Estimates only: a machine-learned model predicted what each named method would give, and no value below is a calculation or measurement. Some random noise has been added.

The segregation energy (minimum dopant energy over interface sites minus its energy within the semiconductor) for an interface between La (fcc) and Ge(111) containing B on a host lattice site (remark: an idealized interface), according to surrogate r2SCAN, is -0.6 eV.
The bulk-to-interface transfer energy (dopant energy at the best interface site minus that in the semiconductor) obtained with surrogate r2SCAN for interstitial C sitting between the Zr5Si3 film and the Si(111) surface (remark: an idealized interface) is -2.7 eV.
System: the first-neighbour pair formed by a single B interstitial and one Ca atom in place of a host Ge atom in SiGe; functional: surrogate HSE06; neutral-pair binding energy: 3.60 eV.
The surrogate r2SCAN result for the minimum segregation energy (interface minus semiconductor interior, at the most favourable site) of N on a host lattice site at the interface that Si(110) forms with Cr3Si (A15) (remark: an idealized interface) is -2.78 eV.
The relaxed separation work (lower of the values for leaving the impurity on the film or on the substrate) obtained with surrogate r2SCAN+rVV10 for an interface holding 3.6 atoms/nm² of H between Sb(0001) and tugarinovite-type WO2(111) (remark: this method has passed no lab check, and failed one on pairs that react) is 0.4 J/m².
Entry for a single Zn interstitial at the interface between ScSn2 (relaxed from COD 2003934) and Si(110) (remark: an idealized interface): surrogate r2SCAN segregation energy (minimum dopant energy over interface sites minus its energy within the semiconductor) = about -2.0 eV.
In the surrogate r2SCAN description of the Se_Si substitutional defect where Ta2AlC meets Si(001) (remark: an idealized interface), the interfacial segregation energy (energy at the preferred interface site, taking the semiconductor interior as zero) is about -1.78 eV.
[surrogate r2SCAN] The segregation energy (dopant energy at the best interface site minus that inside the semiconductor) for the Y3Si5/Ge(110) heterointerface hosting one P atom in place of a host Ge atom (remark: an idealized interface) is -1.8 eV.
This section concerns the Sn(100)/B-ended ScB2(0001) (aluminium diboride structure) stack with O at 2/3 monolayer coverage between the layers (remark: not checked against measurements), whose work of separation after relaxation in surrogate r2SCAN is 0.58 J/m².
For a system consisting of Ga occupying one Ge site located at the Ge(001)/ZrSi (FeB type) boundary (remark: an idealized interface), the surrogate r2SCAN interface segregation energy is -0.6 eV.
